Surrogate-model predictions for real and hypothetical materials

When V2Rh3 (Immm, orthorhombic) is calculated with ML-r2SCAN, the energy gain of the FM state over the most stable alternative spin configuration is -1 meV per magnetic atom.
We ran ML-r2SCAN on FeMoAl3Si (Pc) and found that its energy gain of the FM state over the most stable alternative spin configuration is -24 meV per magnetic atom.